# ML estimates (not simulated directly)

formula; symmetry; functional; shear sound velocity [km/s]
Sr2Pd3AuZn4; No. 12; ML-r²SCAN; 1.55
CaEr7In8CoPd7; Cm; ML-r²SCAN; 1.87
Cr7Ni7As14Rh; Cm; ML-r²SCAN; 2.93
Ba2YAlO6; No. 14; ML-r2SCAN+U; 3.13